Approximate values: calculated results with some random noise added.

Property: (0/−) CTL above the VBM; system: the v_Ga–Fe_Ga center in gallium nitride; approximate DFT-r2SCAN value: 0.9 eV.
Within approximate DFT-r2SCAN, the conduction-band edge of In0.5Al0.5P above that of In0.5Ga0.5P for the In0.5Al0.5P/In0.5Ga0.5P(001) heterojunction comes to 0.2 eV.
For the valence-band edge of the film above that of the substrate of orthorhombic MgTe2O5 (010) grown on trigonal Pd3P2S8 (0001), approximate r²SCAN+rVV10 with HSE06 band edges yields about 1.42 eV.
Question: For β-Al1.25In0.5Ga0.25O3/β-Al0.5Ga1.5O3 on β-Al0.5Ga1.5O3(001), what is the conduction-band edge of the second layer above that of the first layer in approximate dielectric-dependent hybrid with spin–orbit coupling? Answer: -0.23 eV.
The approximate DFT-r2SCAN data give the ΔE relative to the closest pair (lowest found, q = -2, d = 4.37 Å) for the C_N–Be_Al center in aluminum nitride as -0.58 eV.
If you need the conduction-band edge of the top layer above that of the bottom layer for WS2 on MoSeS, approximate r²SCAN+rVV10 with HSE06 band edges gives about 0.70 eV.
[approximate r²SCAN+rVV10 with HSE06 band edges] The ΦBn for TiN(001) on AlF3(01−12) (rhombohedral trifluoride structure) is about 0.83 eV.
Note on the Ti_Al–C_N center in aluminum nitride: complex binding energy (> 0 is attractive) for C_N^{-} + Ti_Al^{0} ⇌ (C_N-Ti_Al)^{-} with approximate DFT-HSE06 is about -0.36 eV.
For reference, the approximate DFT-r2SCAN E_rel of an interstitial in the InP interior vs. the main interface site for Cl as an interstitial at the interface of In0.5Ga0.5As on InP(001) (1.43×10¹⁴ per cm²) (remark: a nearly equal site gives another shift) is 0.53 eV.
Approximate DFT-HSE06 predicts the (0/−) CTL above the VBM for the Hf_Si–Hf_Si center in alpha-quartz silica to be about 8.12 eV.
Based on approximate r²SCAN+rVV10 with HSE06 band edges, the conduction-band edge of the top layer above that of the bottom layer for a BiOBr/In2Se3-oct heterobilayer is estimated at 0.3 eV.
If you need the metastable (+/0) CTL above the VBM for the F_i–S_O center in monoclinic hafnium oxide (remark: S_O–F_i can rearrange into a lower defect), approximate DFT-HSE06 gives about 3.14 eV.
Applied to C on O's site next to interstitial F in bixbyite In2O3 (Ia-3) (remark: C_O–F_i(+2) can rearrange into a lower defect; F_i can rearrange into a lower defect), approximate DFT-HSE06 gives the complex binding energy (> 0 is attractive) for neutral pair from neutral constituents as 2.66 eV.
